Learned estimates of DFT results for real and hypothetical materials:

When the Pb–Sn antisite pair in intermetallic Pt$_3$PbSn$_5$ (C2/c) (charge: 0) is calculated with ML-r²SCAN, the energy to exchange two nearby atoms is 0.20 eV.

We ran ML-r²SCAN on the Al–Th antisite pair in intermetallic ThAl$_2$ (Cmcm) (charge: 0) and found that its energy to exchange two nearby atoms is 2.78 eV.

When the Ba–Rh antisite pair in Ba$_2$RhF$_6$ (barium rhodium fluoride) (P4$_2$/mnm) (charge: 0) is calculated with ML-r²SCAN, the energy to exchange two nearby atoms is 2.91 eV.

When the Cd–Pb antisite pair in intermetallic Li$_2$CdPb (Fm$\bar{3}$m) (charge: 0) is calculated with ML-r²SCAN, the energy to exchange two nearby atoms is 0.14 eV.

We ran ML-r²SCAN on the Sb–Zn antisite pair in Ag$_6$ZnSb (silver zinc antimonide) (P4/mmm) (charge: 0) and found that its energy to exchange two nearby atoms is 0.35 eV.

When the Ag–Pt antisite pair in intermetallic Ba$_6$Ag$_3$Pt (P2$_1$/m) (charge: 0) is calculated with ML-r²SCAN, the energy to exchange two nearby atoms is 0.01 eV.

We ran ML-r²SCAN on the In–Pt antisite pair in Au$_8$Fe$_2$GeInPt$_5$ (P4/mmm) (charge: 0) and found that its energy to exchange two nearby atoms is 0.44 eV.

When Zr and Si on each other's sites in Zr5Si3 (I4/mcm) (charge: 0) is calculated with ML-r²SCAN, the energy to exchange two nearby atoms is 3.75 eV.

When Nd and Ta on each other's sites in NdTaO4 (I-4) (charge: 0) is calculated with ML-r²SCAN, the energy to exchange two nearby atoms is 3.23 eV.

We ran ML-r²SCAN on P and Ag on each other's sites in BaNiAgP (P4/nmm) (charge: 0) and found that its energy to exchange two nearby atoms is 1.62 eV.

We ran ML-r2SCAN+U on the Ca–V antisite pair in Ca$_4$VF$_{10}$ (calcium vanadium fluoride) (C2/m) (charge: 0) and found that its energy to exchange two nearby atoms is 0.42 eV.

We ran ML-r2SCAN+rVV10 on the Zn–Hg antisite pair in Hg$_2$ZnS$_3$ (mercury zinc sulfide) (Cc) (charge: 0) and found that its energy to exchange two nearby atoms is 0.02 eV.

When the Sb–Se antisite pair in Ga$_4$Sb$_2$SeSn (F222) (charge: 0) is calculated with ML-r2SCAN+rVV10, the energy to exchange two nearby atoms is -0.05 eV.

We ran ML-r²SCAN on the Cu–Co antisite pair in intermetallic Cu$_6$Co (R$\bar{3}$m) (charge: 0) and found that its energy to exchange two nearby atoms is -0.14 eV.

We ran ML-r²SCAN on the Sn–Rh antisite pair in intermetallic NdRhSn$_5$ (P4/mmm) (charge: 0) and found that its energy to exchange two nearby atoms is 2.04 eV.

When Be and Ca on each other's sites in BeCa4S5 (Cm) (charge: 0) is calculated with ML-r²SCAN, the energy to exchange two nearby atoms is 1.98 eV.

We ran ML-r2SCAN+rVV10 on F and O on each other's sites in C6O10N10F2 (P21/c) (charge: 0) and found that its energy to exchange two nearby atoms is 0.30 eV.

We ran ML-r2SCAN+U on the Mg–Ga antisite pair in Mg$_2$GaO$_3$ (magnesium gallium oxide) (Immm) (charge: 0) and found that its energy to exchange two nearby atoms is -0.29 eV.

We ran ML-r²SCAN on the Li–La antisite pair in LiLaO$_2$ (lithium lanthanum oxide) (R$\bar{3}$m) (charge: 0) and found that its energy to exchange two nearby atoms is 1.67 eV.

When Ni and Cu on each other's sites in NiCuAs6 (C2/m) (charge: 0) is calculated with ML-r2SCAN+rVV10, the energy to exchange two nearby atoms is 0.33 eV.

We ran ML-r²SCAN on the Fe–Mg antisite pair in intermetallic FeMg$_2$ (Pnma) (charge: 0) and found that its energy to exchange two nearby atoms is 0.72 eV.

When Ru and Zr on each other's sites in Zr4Zn3Ga3Ru2 (I-42m) (charge: 0) is calculated with ML-r²SCAN, the energy to exchange two nearby atoms is 2.13 eV.

When Rh and Hf on each other's sites in HfRh3B2 (P6/mmm) (charge: 0) is calculated with ML-r²SCAN, the energy to exchange two nearby atoms is 2.86 eV.

We ran ML-r²SCAN on the Nb–V antisite pair in C$_9$N$_3$Nb$_8$V$_8$ (Fmmm) (charge: 0) and found that its energy to exchange two nearby atoms is -0.04 eV.

We ran ML-r²SCAN on the Bi–Mg antisite pair in intermetallic Mg$_3$Bi (I4/mcm) (charge: 0) and found that its energy to exchange two nearby atoms is 1.47 eV.

We ran ML-r2SCAN+rVV10 on the Cd–Al antisite pair in Al$_4$As$_4$CdS (R3m) (charge: 0) and found that its energy to exchange two nearby atoms is 0.67 eV.

We ran ML-r²SCAN on the Ti–As antisite pair in AsN$_2$Ti (P4/mmm) (charge: 0) and found that its energy to exchange two nearby atoms is 0.55 eV.

When the Cu–Hf antisite pair in intermetallic HfCu$_{12}$ (I4/mmm) (charge: 0) is calculated with ML-r²SCAN, the energy to exchange two nearby atoms is 1.86 eV.

We ran ML-r²SCAN on the Sc–Pd antisite pair in Fe$_7$MgPd$_{22}$Sc$_{28}$Zn$_6$ (P4/mmm) (charge: 0) and found that its energy to exchange two nearby atoms is 0.86 eV.

We ran ML-r2SCAN+rVV10 on Cd and Zn on each other's sites in ZnCd4Se5 (R3m) (charge: 0) and found that its energy to exchange two nearby atoms is -0.13 eV.

We ran ML-r²SCAN on the Al–Pt antisite pair in intermetallic Al$_9$Ga$_6$Pt$_{25}$ (R$\bar{3}$m) (charge: 0) and found that its energy to exchange two nearby atoms is 1.03 eV.

When Ag and Pd on each other's sites in AgPd (Pnma) (charge: 0) is calculated with ML-r²SCAN, the energy to exchange two nearby atoms is 0.08 eV.